Rb4Mg3Cl10 (space group I4/mmm) | ML-HSE | predicted bandgap energy 6.07 eV
Al(111)/Ti-ended 211 MAX-structured Ti2GaC(0001) | ML-r2SCAN+rVV10 (remark: this method failed a lab check) | reversible work per unit area to separate the interface into two free surfaces 3.87 J/m^2
Ca2Ga2O5 (space group Pbca, #61) | ML-HSE | electronic contribution to the dielectric constant 3.21
P6/mmm TaB2(10-12) on P312 SrGeTeO6(11-20) | ML-r2SCAN+rVV10 (remark: this method failed a lab check) | work per unit area to separate the interface into two free surfaces 3.94 J/m^2
Hf2NiRhZn (space group Imm2, #44) | ML-r²SCAN | modulus of elasticity in shear 50 GPa
Cd8Te7S (space group F-43m), S on Cd's site | ML-HSE (remark: further charges may be stable) | (+/0) defect level above the top of the valence band 0.19 eV
B2BeO4 (space group P6_3/m, #176) | ML-r2SCAN+U | bulk modulus B0 202 GPa
AlCs3Fr3GaO6 (001) surface (space group P-1, #2), from the bulk band edges | ML-HSE | ionization energy 2.75 eV
GdPt5Sb (0001) surface (space group R-3, #148) | ML-RPBE | Ead of N using RPBE 0.81 eV
LiLuSn (space group Pm, #6) | ML-HSE | predicted bandgap energy 0.00 eV
bilayer of SrBi2(F2O)2 | ML-r2SCAN+rVV10 (remark: this method failed a lab check) | energy per unit area required to separate the layers 0.445 J/m^2
Al4Ga2Zn5 (space group C2/m, #12) | ML-r²SCAN | plasma frequency ωp 7.08 eV